Machine-learning estimates, not calculations

Ti3Se4(10-10)/c-BN(110) interface by ML-predicted r²SCAN+rVV10 (remark: this method failed a lab check: work of separation) → work of separation 1.25 J/m²
R3m NiS(11-20) on Pnna BiNbO4(010) by ML-predicted r²SCAN+rVV10 (remark: this method failed a lab check: work of separation) → work of separation 0.38 J/m²
bcc W(100)/RuIn3(001) interface by ML-predicted r²SCAN+rVV10 (remark: this method failed a lab check: work of separation) → work of separation 3.77 J/m²
Im-3m Fe(110) on P-3m1 HfS2(0001) by ML-predicted r²SCAN+rVV10 (remark: this method failed a lab check: work of separation) → work of separation 1.27 J/m²
R-3m RbHoSe2(10-14) on P21 Te2O5(10-1) by ML-predicted r²SCAN+rVV10 → work of separation 0.95 J/m²
NiB(110)/IrGe4(0001) interface by ML-predicted r²SCAN+rVV10 → work of separation 2.55 J/m²
Fm-3m LaTe(100) on Pnma Sr3SiO(010) by ML-predicted r²SCAN+rVV10 (remark: this method failed a lab check: work of separation) → work of separation 0.84 J/m²
Pd4Se(100)/RuO2(101) interface by ML-predicted r²SCAN+rVV10 → work of separation 2 J/m²
Ce2N2Se(01-11)/BaMg2Sb2(10-11) interface by ML-predicted r²SCAN+rVV10 → work of separation 0.8 J/m²
LaB6(111)/Cr(100) interface by ML-predicted r²SCAN+rVV10 → work of separation 2.22 J/m²
P6/mmm NdGa2(0001) on Pm-3m NiAl(110) by ML-predicted r²SCAN+rVV10 → work of separation 2.72 J/m²
Ti3B4(001)/Mo3Te4(10-11) interface by ML-predicted r²SCAN+rVV10 → work of separation 2.24 J/m²